Read every value below as a machine-learned estimate of what the stated method would give, not as a calculation or measurement. Some random noise has been added.

In the case of the Rh(111)/MgF2(101) (rutile structure) interface after the addition of a sheet density of 1.2e15 B atoms per cm² (remark: this method failed a lab check: a work of adhesion's change between two substrates), the film-substrate work of separation (including relaxation, with the impurity remaining on the surface where it is more stable) from estimated r2SCAN+rVV10 is 0.30 J/m².
In estimated r2SCAN, the relaxed separation work associated with Cd(0001) on CaO(110) (rock salt structure) with 2.7 atoms/nm² of B between them (remark: not checked against measurements) is 0.8 J/m².
The energy of segregation (dopant at the optimal interface site minus dopant in the semiconductor) obtained with estimated r2SCAN for Ga at a site normally held by Si located at the Si(110)/Pt2Si boundary (remark: an idealized interface) is -0.65 eV.
What does estimated r2SCAN give for the work of adhesion (energy per area to part the interface into relaxed surfaces, leaving the impurity where the energy is lower) of N-ended Ta2N(11-21) (ε-Fe2N structure) coated with Ni(111), with 7.8e14 atoms/cm² of N at the boundary (remark: not checked against measurements)? 1.4 J/m².
For the work of separation (relaxed, with the impurity staying on whichever surface gives the lower energy) for the Au(111)/Ti-ended aluminium diboride-type TiB2(0001) boundary decorated with an amount of Mg equivalent to 0.57 ML (remark: this method has passed no lab check, and failed one on pairs that react), the estimated r2SCAN+rVV10 value is 3.3 J/m2.
